Machine-learning estimates, not calculations

tetragonal Nb3Si(100) on CsCl-type YAg(110); ML-r2SCAN+rVV10; work of separation: 2.8 J/m²
face-centered cubic silver(111) on hexagonal Y5Ge3(0001); ML-r2SCAN+rVV10; work of separation: 1.9 J/m²
hexagonal La10Si8O3(10-10) on tetragonal tin dioxide (101); ML-r2SCAN+rVV10 (remark: this method failed a lab check: work of separation); work of separation: 2.9 J/m²
R-3 Pd20Te7(11-20) on R-3c Zr3O(10-11); ML-r2SCAN+rVV10; work of separation: 3.7 J/m²